Neural-network predictions for real and hypothetical materials (not calculations):

## tetragonal BiAg2Cu5Ac3As4O6 (space group P4mm)
ML-r2SCAN results
formation energy: -1.4 eV/atom

## rhombohedral Bi (bismuth) (space group R-3m), dilute Ga impurity
ML-r²SCAN+rVV10 results
heat of solution from its element: 0.6 eV

## Pm-3m TiIr3(100) with a Pbcn W2C(101) overlayer
ML-r²SCAN+rVV10 results
remark: this method failed a lab check
work of separation: 5.4 J/m²

## 59.3P2O5-37.4HfO2-3.3Al2O3 glass (mol%)
ML-r²SCAN with HSE06's shift results
remark: a learned potential made the glass; this method failed a lab check
estimated Tauc gap: 6.7 eV

## Rb2KI3 (space group Cmme)
ML-r²SCAN+rVV10 results
electron effective mass: 0.4 m_e

## orthorhombic Be4Mg3As4Se (space group P2_12_12)
ML-r²SCANh results
formation energy: -0.6 eV/atom

## cubic Re4As5S4 (space group F-43m), (100)-oriented surface
ML-RPBE results
adsorption energy of H by RPBE: -0.3 eV

## hexagonal ordered Ga0.5In1.5N (space group P6_3/mmc), neutral Ga vacancy defect (VGa), Ga-rich conditions
ML-r2SCAN results
formation energy: 0.8 eV

## triclinic U3NiO10 (space group P-1), T/K = 300
ML-r2SCAN results
isotopically pure lattice thermal conductivity: 5 W/(m K)

## Na3Co8Si12Sn10Ir12 (space group P2/m), neutral Si vacancy, Si-rich
ML-r2SCAN results
formation energy: 2.3 eV

## Tc solute in Ti at 500 K
ML-r2SCAN results
free energy of segregation to grain boundaries: -0.4 eV

## orthorhombic CoHf3C4 (space group Immm)
ML-r2SCAN results
remark: without LO-TO splitting
highest zone-center phonon: 823 cm-1

## Ru3Be on a-HfO2, interfacial oxygen 2 nm⁻²
ML-r2SCAN results
remark: a learned potential made the glass
unrelaxed work of separation: 2.6 J/m²

## Ba3GaN3 (space group P4/mmm)
ML-r2SCAN results
formation energy: -0.6 eV/atom

## Li6SnIn2 (space group Pnnm)
ML-r2SCAN results
bulk modulus: 29 GPa

## tetragonal InAg2BTe4 (space group I-4), neutral Ag vacancy defect (VAg), Ag-rich conditions
ML-r2SCAN results
formation energy: 0.2 eV

## MoSi2(110)/ML PdS2
ML-r²SCAN+rVV10 results
unrelaxed work of separation: 1.6 J/m²

## tetragonal Al16In15MoSb32 (space group P-42m)
ML-r²SCAN+rVV10 results
remark: without LO-TO splitting
highest zone-center phonon: 321 cm-1

## tetragonal Ga2SbSe (space group I4_1/amd), (105)-oriented surface
an ML model of the study of adsorption in HSE06+D4 (starting from r²SCAN+rVV10's structures) results
adsorption energy of CO by HSE06+D4: -0.3 eV

## 66Ta2O5-34Al2O3 glass (mol%)
ML-r²SCAN+rVV10 results
remark: a learned potential made the glass
density: 6.5 g/cm³

## Fm-3m Li2S(111) on top of I4_1/amd BaCu2O2(100)
ML-r²SCAN+rVV10 with HSE06 band edges results
valence offset (film less substrate): -0.8 eV

## interface of β-In2Se3 with β-Ga0.75Al1.25O3, coherently strained to (010)-oriented β-Ga2O3
an ML model of a dielectric-dependent hybrid + SOC results
remark: this method failed a lab check
electron barrier from the first layer into the second: 2.6 eV

## YbSn2Ge2Rh10 (space group P2)
ML-r2SCAN results
plasma frequency: 2.3 eV

## Zn4GaSi2SO9 (space group P-1)
ML-r²SCAN+rVV10 results
shear modulus: 36 GPa